formula & symmetry & system & theory & result \\
\hline
Cu2InGaO5 & P63/mmc & - & ML-DFT (r2SCAN) & highest LO frequency of the IR-active modes 701 cm^-1 \\
LaHCl₂ & P6₃/mmc, #194 & - & ML-r²SCAN+rVV10 & hole effective mass along [001] 2.6 m_0 \\
Ba3Ir2Y & P-62m & - & ML-DFT (r2SCAN) & SOC-corrected cohesive energy 4.1 eV/atom \\
SnPd₆Ca₂B & R3̄m, #166 & - & ML-DFT (r2SCAN) & formation energy with SOC -0.6 eV/atom \\
GaZn₂Hf₂ & Cmmm, #65 & - & ML-DFT (r2SCAN) & product of resistivity and electron mean free path along the least favourable axis 23 ×10⁻¹⁶ Ω m² \\
Ta2Ti3Zn2NiO14 & P-3 & at 300 K & ML-DFT (r2SCAN) & percentage of lattice thermal conductivity from wave-like tunnelling 18 \\
BPdCu₆ & P4/mmm, #123 & - & ML-DFT (r2SCAN) & speed of sound (transverse waves) 2.5 km/s \\
Ag₂NiSc₅O₉ & R3̄, #148 & - & ML-DFT (r2SCAN) & m* of holes parallel to the (001) plane 6 m_0 \\